Estimates, from a fitted model

For each compound: ML-estimated bulk modulus B [GPa]; ML-estimated Debye temperature [K]; ML-estimated enthalpy of formation [eV/atom]
BSe: 41.0 340 -0.39
Rb2CdI4: 10.1 99 -1.3
EuMoO4: 89 350 -2.8
GaMgNi: 91 340 -0.35
O4ScY: 177 580 -3.4
Nd2Mg5Te3Se5: 49.1 240 -1.5
Co0.96Ni0.04I2O6: 30.4 240 -0.59
N(PdB)2: 164 340 -0.31